Surrogate-model predictions for real and hypothetical materials (not calculations)

When a NbGa3 (112)/Co2MnSi (111) junction is calculated with ML-r2SCAN+rVV10 (remark: this method failed a lab check), the work of separation (WoS) is 3.98 J/m².